A fitted model's guesses (not calculations).

GaSiCN (Pmn2_1, #31) / an ML model of a calculation of effective masses (r2SCAN on HSE06's structure, without spin-orbit coupling) / mean hole mass: 0.78 mₑ
ZnGa2HfS6 (C2) / ML-r2SCAN+rVV10 / predicted band gap: 1.71 eV
amorphous Sc0.8Al0.2O0.91N0.39 on GaN / ML-r2SCAN with hybrid band edges (remark: a learned potential made the glass; this method failed a lab check) / electron barrier: 1.26 eV
AlAs1−xPx (x = 0.6875)/Al0.25Ga0.75As0.8125Sb0.1875, coherently strained to (001)-oriented GaAs / ML-HSE06 with spin–orbit coupling (remark: this method failed a lab check) / hole barrier from the first layer into the second: -0.99 eV
Ba35ZnO36(010) (Cm, #8), from the bulk band edges / ML-r²SCAN / ionization potential: 2.96 eV
bilayer MnPS4 / ML-r2SCAN+rVV10 (remark: this method failed a lab check) / work of separation: 0.256 J/m²
a-Fe-Co-B-Ca (22 at.% Co, 10 at.% B and 7 at.% Ca, balance Fe) / ML-r²SCAN (remark: a learned potential made the glass; the modulus is about 15% above a fully relaxed glass's) / Young's modulus: 121 GPa
SrGeN2(110) (P2_1/c, #14), from the bulk band edges / ML-HSE06 / ionization potential: 4.49 eV
AlN/In0.1875Al0.3125Ga0.5N, coherently strained to (0001)-oriented GaN / ML-HSE06 with spin–orbit coupling (remark: this method failed a lab check) / electron barrier from the first layer into the second: -1.52 eV
glassy Se-Ge-Si-Ga (39 at.% Ge, 14 at.% Si and 6 at.% Ga, balance Se) / ML-r2SCAN+D3 (remark: a learned potential made the glass) / predicted gap without tail states: 1.42 eV
LaxBi1−xInO3 (x = 0.5)/KxNa1−xTaO3 (x = 0.5), coherently strained to (001)-oriented Sr0.5Pb0.5ZrO3 / an ML model of a dielectric-dependent hybrid with spin–orbit coupling (remark: this method failed a lab check) / electron barrier from the first layer into the second: -0.90 eV
Li2UBr2S4 (I4/mmm) / ML-r2SCAN+U / hole mass: 3.04 m_e
AlAs1−xSbx (x = 0.125)/AlAs1−xSbx (x = 0.0625), coherently strained to (001)-oriented InP / ML-HSE06 with spin–orbit coupling (remark: this method failed a lab check) / hole barrier from the first layer into the second: 0.06 eV
ZrBa5B4N2(10-14) (P-3m1, #164) / an ML model of the study of adsorption in HSE06+D4 (starting from r2SCAN's structures) / adsorption energy of H by HSE06+D4: -0.94 eV
BaMg2As2 (P-3m1), interstitial Tl, in the growth that favours it most / ML-r2SCAN+rVV10 with HSE06 band edges (remark: further charges may be stable) / formation energy with Fermi level in mid gap: 1.62 eV
DyH2(111)/Nb3Ge(100) junction / ML-r2SCAN+rVV10 (remark: this method failed a lab check) / work of separation: 2.16 J/m²